Machine-learning estimates

tetragonal La₂Sc₂TlSi₂Rh₇ [P4/mbm] / ML-DFT-r2SCAN / lowest plasmon 13 eV
monoclinic Ta₂Cr₄Pd₃C₃ [C2/c] / ML-DFT-r2SCAN / volume 12 Å³/atom
monoclinic Y₆RhP₂S₃ [C2/m] / ML-DFT-r2SCAN / unscreened plasma energy of free electrons 2.5 eV
hexagonal YSiO₂N [P6₃cm] / ML-DFT-r2SCAN / longitudinal sound speed 8.1 km/s
tetragonal Rb₂Na₂TlAuBr₈ [I4/mmm] / ML-r2SCAN+rVV10 / hole mass (in the ab plane) 0.7 m_e
tetragonal NaMnZnAs₂ [I4̄m2] / ML-DFT-r2SCAN / largest atomic moment 3.9 μB
orthorhombic CaCd₂Se₃ [Immm] / ML-DFT-r2SCAN / hole polaron binding 44 meV
a-Si₀.₃₄₁C₀.₆₅₉:H (12 at.% H, 2.070 g/cc) / ML-r2SCAN+rVV10 (remark: a learned potential made the glass; the potential biases the coordination) / mean coordination 4